Output of a DFT surrogate for possibly hypothetical materials (not simulated directly)

ML Bi2Se3 on a Pb(111) electrode | ML-r2SCAN+rVV10 with HSE06 band edges (remark: this method failed a lab check) | Schottky barrier height for electrons: -0.84 eV
ML GaTe on a Td-MoTe2 electrode | ML-r2SCAN+rVV10 with HSE06 band edges (remark: this method failed a lab check) | Schottky barrier height for electrons: 1.21 eV
ML PtS2 on a Ni(100) electrode | ML-r2SCAN+rVV10 with HSE06 band edges (remark: this method failed a lab check) | Schottky barrier height for electrons: 1.25 eV
monolayer MoSe2 on CoSi2(110) | ML-r2SCAN+rVV10 with HSE06 band edges (remark: this method failed a lab check) | Schottky barrier height for electrons: 0.68 eV
ML GaTe on a MoSi2(110) electrode | ML-r2SCAN+rVV10 with HSE06 band edges (remark: this method failed a lab check) | Schottky barrier height for electrons: 0.49 eV
ML SnS2 on a Co(0001) electrode | ML-r2SCAN+rVV10 with HSE06 band edges (remark: this method failed a lab check) | Schottky barrier height for electrons: 0.40 eV
ML WS2 on a Tl(10-10) electrode | ML-r2SCAN+rVV10 with HSE06 band edges (remark: this method failed a lab check) | Schottky barrier height for electrons: 0.32 eV
ML HfSe2 on a CoSi2(111) electrode | ML-r2SCAN+rVV10 with HSE06 band edges (remark: this method failed a lab check) | Schottky barrier height for electrons: 0.29 eV
monolayer MoSSe (S side down) on VS2 | ML-r2SCAN+rVV10 with HSE06 band edges (remark: this method failed a lab check) | Schottky barrier height for electrons: 1.11 eV
monolayer BiOI on Ag(111) | ML-r2SCAN+rVV10 with HSE06 band edges (remark: this method failed a lab check) | Schottky barrier height for electrons: -0.57 eV
ML MoSSe (Se side down) on a TaC(100) electrode | ML-r2SCAN+rVV10 with HSE06 band edges (remark: this method failed a lab check) | Schottky barrier height for electrons: 0.38 eV
ML ZrSe3 on a Cu(100) electrode | ML-r2SCAN+rVV10 with HSE06 band edges (remark: this method failed a lab check) | Schottky barrier height for electrons: 0.27 eV
ML PtS2 on a Bi(0001) electrode | ML-r2SCAN+rVV10 with HSE06 band edges (remark: this method failed a lab check) | Schottky barrier height for electrons: 0.48 eV
ML α-In2Se3 (tetrahedral In down) on a Ru(0001) electrode | ML-r2SCAN+rVV10 with HSE06 band edges (remark: this method failed a lab check) | Schottky barrier height for electrons: 0.15 eV
monolayer Sb2Te3 on Pb(100) | ML-r2SCAN+rVV10 with HSE06 band edges (remark: this method failed a lab check) | Schottky barrier height for electrons: -0.22 eV
ML SnS on a Pb(111) electrode | ML-r2SCAN+rVV10 with HSE06 band edges (remark: this method failed a lab check) | Schottky barrier height for electrons: 0.77 eV
ML MoSSe (Se side down) on an In(001) electrode | ML-r2SCAN+rVV10 with HSE06 band edges (remark: this method failed a lab check) | Schottky barrier height for electrons: 0.67 eV
ML WSe2 on a Ti3C2Cl2 electrode | ML-r2SCAN+rVV10 with HSE06 band edges (remark: this method failed a lab check) | Schottky barrier height for electrons: 1.14 eV
monolayer SnSe on Al(100) | ML-r2SCAN+rVV10 with HSE06 band edges (remark: this method failed a lab check) | Schottky barrier height for electrons: 0.70 eV
monolayer GaTe on Cd(10-10) | ML-r2SCAN+rVV10 with HSE06 band edges (remark: this method failed a lab check) | Schottky barrier height for electrons: 0.53 eV
ML ZrS3 on an Al(110) electrode | ML-r2SCAN+rVV10 with HSE06 band edges (remark: this method failed a lab check) | Schottky barrier height for electrons: 0.09 eV
ML WS2 on an AuIn2(111) electrode | ML-r2SCAN+rVV10 with HSE06 band edges (remark: this method failed a lab check) | Schottky barrier height for electrons: 0.56 eV
ML TiS3 on a W(110) electrode | ML-r2SCAN+rVV10 with HSE06 band edges (remark: this method failed a lab check) | Schottky barrier height for electrons: -0.06 eV
ML GaSe on a Cu3Au(111) electrode | ML-r2SCAN+rVV10 with HSE06 band edges (remark: this method failed a lab check) | Schottky barrier height for electrons: 0.77 eV
ML WSSe (S side down) on a TiS2 electrode | ML-r2SCAN+rVV10 with HSE06 band edges (remark: this method failed a lab check) | Schottky barrier height for electrons: 1.69 eV
ML PdS2 on an Ag(100) electrode | ML-r2SCAN+rVV10 with HSE06 band edges (remark: this method failed a lab check) | Schottky barrier height for electrons: 0.45 eV
ML SnO on a CoSi2(111) electrode | ML-r2SCAN+rVV10 with HSE06 band edges (remark: this method failed a lab check) | Schottky barrier height for electrons: 1.58 eV
monolayer SnS on Ru(10-11) | ML-r2SCAN+rVV10 with HSE06 band edges (remark: this method failed a lab check) | Schottky barrier height for electrons: 0.66 eV
monolayer antimonene on Re(0001) | ML-r2SCAN+rVV10 with HSE06 band edges (remark: this method failed a lab check) | Schottky barrier height for electrons: 0.76 eV
ML ZrSe2 on a Sb(01-12) electrode | ML-r2SCAN+rVV10 with HSE06 band edges (remark: this method failed a lab check) | Schottky barrier height for electrons: 0.23 eV
ML PtSe2 on a Cr(110) electrode | ML-r2SCAN+rVV10 with HSE06 band edges (remark: this method failed a lab check) | Schottky barrier height for electrons: 1.24 eV
ML MoS2 on a Ti(11-20) electrode | ML-r2SCAN+rVV10 with HSE06 band edges (remark: this method failed a lab check) | Schottky barrier height for electrons: 1.14 eV